Crystal	Space group	Method	Birefringence
Gd2Ag2O2SeS	#99	ML-hybrid DFT (HSE06)	0.08